At the ML-r²SCAN+rVV10 level, MnIr(112) [P4/mmm] covered by Bi2Se3(0001) [R-3m], fit 2 (remark: this method failed a lab check) shows a work of separation (WoS) of 1.94 J m⁻².
At the ML-r²SCAN+rVV10 level, Nb6C5(110) [C2/m] covered by VRh3(111) [Pm-3m] (remark: this method failed a lab check) shows a work of separation (WoS) of 4.19 J m⁻².
At the ML-r²SCAN+rVV10 level, Sr3GeO(010) [Pnma] covered by Zr(10-10) [P6_3/mmc] (remark: this method failed a lab check) shows a work of separation (WoS) of 1.65 J m⁻².
According to ML-r²SCAN+rVV10, Pm-3m Ni3Ge(110) on Fm-3m Au(110) (remark: this method failed a lab check) has a work of separation (WoS) of 3.59 J m⁻².
At the ML-r²SCAN+rVV10 level, CdSe(100) [F-43m] covered by CuInSe2(110) [I-42d] (remark: this method failed a lab check) shows a work of separation (WoS) of 0.63 J m⁻².
According to ML-r²SCAN+rVV10, Ag2ZnSiS4(010) [Pc] covered by GdVO4(100) [I4_1/amd] (remark: this method failed a lab check) has a work of separation (WoS) of 0.59 J m⁻².
According to ML-r²SCAN+rVV10, C(110) [Fd-3m] covered by DyCl3(001) [Cmcm] (remark: this method failed a lab check) has a work of separation (WoS) of 0.27 J m⁻².
At the ML-r²SCAN+rVV10 level, CdS(10-10) [P6_3mc] covered by Pd5B2(100) [C2/c] (remark: this method failed a lab check) shows a work of separation (WoS) of 1.50 J m⁻².
At the ML-r²SCAN+rVV10 level, MnSe(100) [Fm-3m] covered by ZrS(001) [P4/nmm] (remark: this method failed a lab check) shows a work of separation (WoS) of 0.68 J m⁻².
At the ML-r²SCAN+rVV10 level, Fd-3m LiGa(111) on Pm-3m YPd3(111) (remark: this method failed a lab check) shows a work of separation (WoS) of 2.10 J m⁻².
At the ML-r²SCAN+rVV10 level, NiAs(10-10) [P6_3/mmc] covered by HoTl(100) [Pm-3m] (remark: this method failed a lab check) shows a work of separation (WoS) of 3.26 J m⁻².
According to ML-r²SCAN+rVV10, P63/mmc LiO(0001) on F-43m InP(110) (remark: this method failed a lab check) has a work of separation (WoS) of 0.58 J m⁻².
According to ML-r²SCAN+rVV10, TaN(10-10) [P-6m2] covered by TiAl3(112) [I4/mmm] (remark: this method failed a lab check) has a work of separation (WoS) of 2.70 J m⁻².
According to ML-r²SCAN+rVV10, ZnS(110) [F-43m] covered by ThTe(100) [Pm-3m], fit 2 (remark: this method failed a lab check) has a work of separation (WoS) of 2.32 J m⁻².
According to ML-r²SCAN+rVV10, P42/mnm IrO2(100) on Fm-3m BaS(100) (remark: this method failed a lab check) has a work of separation (WoS) of 1.29 J m⁻².
According to ML-r²SCAN+rVV10, CaMg2N2(10-11) [P-3m1] covered by Pd5B2(201) [C2/c], fit 2 (remark: this method failed a lab check) has a work of separation (WoS) of 1.70 J m⁻².